Co(0001) on Zr-ended ZrB2(0001) (aluminium diboride structure) | ML-r²SCAN+rVV10 (remark: this method failed a lab check) | contact angle: 31 degrees
CuPd(110) bonded to LiF(001) | ML-r²SCAN+rVV10 (remark: this method failed a lab check) | contact angle: 139 degrees
Li(110) bonded to WB(110) | ML-r²SCAN+rVV10 (remark: this method failed a lab check) | contact angle: 0 degrees
Na(110) on Sr-ended SrZrO3(010) (orthorhombic perovskite structure) | ML-r²SCAN+rVV10 (remark: this method failed a lab check) | contact angle: 4 degrees
RuAl(110) bonded to TiAl-terminated Ti₃AlC(111) | ML-r²SCAN+rVV10 (remark: this method failed a lab check) | contact angle: 38 degrees
Re(0001) bonded to B-terminated ScB₂(11−21) | ML-r²SCAN+rVV10 (remark: this method failed a lab check) | contact angle: 54 degrees
AgMg(110) on CaMoO4(001) (scheelite structure) | ML-r²SCAN+rVV10 (remark: this method failed a lab check) | contact angle: 102 degrees
Ba(110) bonded to VB(111) | ML-r²SCAN+rVV10 (remark: this method failed a lab check) | contact angle: 0 degrees
Ir(111) bonded to CaF₂(110) | ML-r²SCAN+rVV10 (remark: this method failed a lab check) | contact angle: 144 degrees
W(110) bonded to N-terminated tungsten carbide-type TaN(10−12) | ML-r²SCAN+rVV10 (remark: this method failed a lab check) | contact angle: 93 degrees
Na(110) bonded to Zr-terminated ZrB₂(0001) | ML-r²SCAN+rVV10 (remark: this method failed a lab check) | contact angle: 0 degrees
Fe(110) bonded to Mg₂SiO₄(100) | ML-r²SCAN+rVV10 (remark: this method failed a lab check) | contact angle: 125 degrees
TiN(001) bonded to Li₂CO₃(001) | ML-r²SCAN+rVV10 (remark: this method failed a lab check) | contact angle: 134 degrees
Mg(0001) bonded to CaF₂(111) | ML-r²SCAN+rVV10 (remark: this method failed a lab check) | contact angle: 122 degrees
Pt₃Sn(111) bonded to Mo₂N(001) | ML-r²SCAN+rVV10 (remark: this method failed a lab check) | contact angle: 18 degrees
TiAl(101) bonded to Mo-terminated Mo₃Si(110) | ML-r²SCAN+rVV10 (remark: this method failed a lab check) | contact angle: 12 degrees